Crystal; Symmetry; Theory; Result
CdCl2; P3m1; ML-r²SCAN+rVV10; electron DOS effective mass 0.40 m₀
ScCo4; I4/m; ML-DFT (r2SCAN); ε2 at 0.5 eV excluding the intraband (Drude) term 61
Sc2TiGeTe6; P-3; ML-r²SCAN+rVV10; crystallographic density Dx 5.54 g/cm^3
Al6C; R-3m; ML-DFT (r2SCAN); smallest principal value of unscreened ħω_p 5.90 eV
Li3Mn2(SiO3)3F; Cc; ML-r²SCAN+U; FM stabilisation energy against the most favourable competing order -4 meV per magnetic atom
Zr3Cu3Al2; P63/mcm; ML-DFT (r2SCAN); figure of merit ρλ along the optimal transport axis 16.3 ×10⁻¹⁶ Ω m²
CaPtFe11; Imm2; ML-DFT (r2SCAN); magnetic moment per atom 2.229 μB per atom
SrZn(CO3)2; R-3; ML-r²SCAN+rVV10 shifted to the HSE06 gap; long-wavelength refractive index 1.67